Learned estimates of DFT results (not first-principles results):

When thallium cobalt fluoride (TlCoF$_3$) (No. 61) is calculated with ML-hybrid DFT (HSE06), the estimated band gap E$_g$ is 4.51 eV.
When F-43m AlAs(110) on R-3m TlBiS2(0001) is calculated with ML-r²SCAN+rVV10 (remark: this method failed a lab check), the W$_{sep}$ is 0.25 J m⁻².
When Ba$_{13}$Ca$_3$Y$_2$Mn$_2$Si$_6$O$_{35}$ (No. 160) is calculated with ML-r²SCAN+U, the hole effective mass m$_h$* is 10.3 m0.
We ran ML-r²SCAN+rVV10 on melt-quenched amorphous Hf$_{17.5}$Si$_{13.5}$Ta$_2$O$_{67}$ (remark: a learned potential made the glass) and found that its ΔE$_f$ is -3.33 eV/atom.
When the TiO$_2$ (001) (anatase type)–Na (110) interface is calculated with ML-r²SCAN+rVV10 with HSE06 band edges, the n-type Schottky barrier is -0.11 eV.
We ran ML-r²SCAN with HSE06 band edges on the CoPt/AlN (0001) metal-semiconductor junction (remark: this method failed a lab check) and found that its n-type Schottky barrier is 3.30 eV.
When the Cu-Ir-Al compound Cu$_4$Ir$_3$Al (No. 123) is calculated with ML-DFT (r2SCAN), the formation energy from the elements is -0.12 eV/atom.
We ran ML-DFT (r2SCAN) on the amorphous ZrO$_2$/crystalline Mo$_3$Be interface, with 4.5 O/nm² at the interface (remark: a learned potential made the glass; this method failed a lab check) and found that its Φ$_m$,eff is 4.20 eV.
We ran ML-r²SCAN+U on a learned potential's paths on O diffusing interstitially in lanthanum tantalum oxide (LaTaO$_3$) (No. 14) (ion charge: -2, path: the easiest) and found that its diffusion barrier is 0.72 eV.
We ran ML-r²SCAN+rVV10 on the Sn (100)/single-layer ZrNCl contact and found that its work of adhesion W$_{adh}$ for rigid separation is 0.29 J m⁻².
When calcium zirconium iridium oxide (CaZr$_2$IrO$_8$) (No. 65) is calculated with ML-DFT (r2SCAN), the B$_0$ is 173 GPa.
We ran ML-r²SCAN+rVV10 on Be$_2$CdTeS$_2$ (No. 119) and found that its shear modulus is 34.6 GPa.
When melt-quenched amorphous Al-doped SnO$_2$ (12 cation % Al) is calculated with ML-r²SCAN+rVV10 (remark: a learned potential made the glass), the density (d) is 6.30 g/cc.
When the La-Ag-Pd compound La$_4$AgPd (No. 11) is calculated with ML-DFT (r2SCAN), the plasma frequency is 2.26 eV.
When Mg4V2O9 (P-3c1) (at 300 K) is calculated with ML-DFT (r2SCAN), the lattice thermal conductivity κ$_l$ in the absence of isotopic disorder is 5.1 W/(m K).
We ran ML-DFT (PBEsol) on the Cu-Sn compound Cu$_5$Sn (No. 14) and found that its shear modulus is 41.9 GPa.